# Estimates from a network trained on simulations for possibly hypothetical materials (not simulated directly)

When Ga6ZnRu5 (201) (P-1) is calculated with an ML model of the study of adsorption in HSE06+D4 (starting from r2SCAN+rVV10's structures), the HSE06+D4 adsorption energy of sulfur is -1.73 eV.
When amorphous Al64Ba16Nb16Sr4 oxynitride with 12% N is calculated with ML-r²SCAN (remark: a learned potential made the glass), the static dielectric constant is 11.4.
When Ba2SeWO6 (P-1) is calculated with ML-r2SCAN+U, the electron effective mass m* is 2.14 m_0.
We ran ML-r2SCAN+rVV10 with HSE06 band edges on 1L WS2 contacted by Rh(111) (remark: this method failed a lab check) and found that its electron Schottky barrier is 0.94 eV.